YN(110) surface (No. 225) by ML-r2SCAN => surface energy 1.89 J/m2
Pd2P3S (P21), (10-2) surface by ML-r2SCAN+rVV10 => surface energy 0.95 J/m2
Bi2Ba3(121) surface (No. 62) by ML-r2SCAN+rVV10 => surface energy 0.58 J/m2
Co2Zr2Hf3Si2(100) surface (No. 14) by ML-r2SCAN => surface energy 1.91 J/m2